Rough figures, taken from calculations and perturbed at random

diamond cubic Si (space group Fd-3m), C at a Si site paired with a Cr interstitial | approximate HSE06 | binding energy (positive if they attract) (Fermi level at the valence band's top) -0.77 eV
cubic BN, H_i defect paired with one C atom in place of a host N atom at nearest-neighbour distance | approximate HSE06 | binding energy (positive if they attract) (C_N(-1) + H_i(+1) → C_N–H_i(0)) 2.79 eV
monoclinic HfO2, C on O's site next to Lu on Hf's site | approximate HSE06 (remark: the host may rearrange around C_O–Lu_Hf(+5); C_O–Lu_Hf(+5) may not be converged) | transition level below conduction band (+5/+3) 3.59 eV
alpha-Al2O3 (space group R-3c), F on O's site next to a vacancy of O | approximate HSE06 | energy lowering upon pairing, F_O(+1) + v_O(-1) → F_O–v_O(0) 1.33 eV